Estimates, from a fitted model

For each compound: ML-estimated ΔH_f [eV atom⁻¹]; ML-estimated average volume per atom [Å³]; ML-estimated bulk modulus [GPa]; ML-estimated shear modulus μ [GPa]
MgN2Sr2 is -0.76, 19.2, 70, 35.8
Ba3B3N5 is -1.21, 17.5, 63, 23.2
Sc12S is -0.41, 24, 60, 34.6
Cl4Cs2I2Pt is -1.27, 33, 13.6, 7.0
Fd-3m SbNa2 is -0.49, 29, 21.3, 10.9
Ag5Cu3 is 0.04, 15.1, 117, 35.7
AuDy3O6 is -3.02, 13.6, 159, 69
Co5Yb8 is -0.14, 23, 45.6, 17.8
Ga2P4SrZn2 is -0.60, 20, 65, 41.3
CaP is -1.23, 24, 58, 33.6
F2H4MnO2 is -1.70, 9.3, 34.9, 18.1
NaTi is 0.15, 27, 21.0, 9.3
Co2LiSn is -0.12, 13.2, 134, 80
CoC6O13 is -1.38, 12.3, 27.7, 17.3
MnN3Nd2 is -1.38, 14.1, 147, 83
ScTi is -0.08, 21, 73, 34.5